Q: What does ML-DFT (r2SCAN) give for trigonal intermetallic Er3PtGa2 (P-3m1)?
A: The modulus of rigidity is 36.8 GPa.